# Surrogate-model predictions for materials that may not exist (not simulated directly)

Calculations on Ba7In4 [P-6m2] with ML-r²SCAN yield a mean sound velocity v_m of 1.45 km s⁻¹.
Calculations on USc8Al4 [No. 44] with ML-r²SCAN yield a mean sound velocity v_m of 3.69 km s⁻¹.
With ML-r²SCAN, we obtain for HfZrMnPd2 [No. 12] a mean sound velocity v_m of 2.43 km s⁻¹.
With ML-r²SCAN, we obtain for Zn4ScTi3O12 [Im-3m] a mean sound velocity v_m of 4.34 km s⁻¹.
Calculations on Ta3AlCu20Ni16 [No. 187] with ML-r²SCAN yield a mean sound velocity v_m of 2.98 km s⁻¹.
Calculations on ordered Si2Mo1.5W0.5O7 [No. 9] with ML-r2SCAN+U yield a mean sound velocity v_m of 4.08 km s⁻¹.
With ML-r²SCAN, we obtain for K2HfF6 [P63mc] a mean sound velocity v_m of 2.10 km s⁻¹.
Calculations on MgNiIr [Imma] with ML-r²SCAN yield a mean sound velocity v_m of 3.04 km s⁻¹.
With ML-r²SCAN, we obtain for Mn3Os [No. 71] a mean sound velocity v_m of 3.15 km s⁻¹.
With ML-r²SCAN, we obtain for CuZnTiO4 [No. 74] a mean sound velocity v_m of 3.86 km s⁻¹.
Calculations on AcB3O6 [No. 15] with ML-r²SCAN yield a mean sound velocity v_m of 3.42 km s⁻¹.
With ML-r²SCAN, we obtain for DyMn6Sn6 [No. 191] a mean sound velocity v_m of 2.75 km s⁻¹.